According to ML-HSE06, Rb6US6 (R-3) has a high-frequency dielectric constant of 3.7.
According to ML-r2SCANh, Na$_3$Ba$_2$NbN$_4$ (C2/c) has a high-frequency dielectric constant of 4.8.
According to ML-HSE06, Nb$_3$SO$_2$F$_9$ (Im-3) has a high-frequency dielectric constant of 3.1.
According to ML-HSE06, MgCo6SiAg2SeS11 (P-1) has a high-frequency dielectric constant of 9.
At the ML-HSE06 level, BeZrN$_2$ (P3m1) shows a high-frequency dielectric constant of 6.7.
At the ML-r2SCAN level, Au$_3$AsS$_3$ (R3c) shows a high-frequency dielectric constant of 8.
According to ML-r2SCANh, MgTaO3 (P-3c1) has a high-frequency dielectric constant of 5.0.
According to ML-r2SCAN, Hf$_2$ON$_2$ (P1) has a high-frequency dielectric constant of 6.7.
At the ML-r2SCAN level, GaTiSbO$_6$ (P1) shows a high-frequency dielectric constant of 4.8.
According to ML-r2SCAN, Dy$_8$BiB$_{12}$SbO$_{34}$ (I-42d) has a high-frequency dielectric constant ε$_∞$ (r2SCAN) of 3.7.
At the ML-r2SCAN level, KTb$_2$CuS$_4$ (Cmcm) shows a high-frequency dielectric constant of 5.9.
At the ML-r2SCAN level, C$_6$H$_8$N$_2$O$_2$S (P-1) shows a high-frequency dielectric constant of 2.9.